Machine-learning estimates, not calculations

[ML-predicted r²SCAN+rVV10] Pnnm In4Se3(010) on Pnma YCuS2(100): work of interfacial separation = 0.52 J/m²
[ML-predicted r²SCAN+rVV10] Im-3m W(110) on Fm-3m CaTe(100) (remark: this method failed a lab check: work of separation): work of interfacial separation = 1.34 J/m²